Crystal  Space group  Theory  ε2^inter(5 eV)
Nb4CN3  #166  ML-r2SCAN  8.1
Zr3Sc24Al8Ag  #12  ML-r2SCAN  5.9
CsAl13  #226  ML-r2SCAN  2.4
ScZnGa5  #123  ML-r2SCAN  5.6
Ba3Pt7Au2  #166  ML-r2SCAN  6.6
SrYZn5Si14Ag5  #44  ML-r2SCAN  8.0
Ti3B2Ni  #12  ML-r2SCAN  10
Y7Zn2Pd4Rh2O  #160  ML-r2SCAN  6.5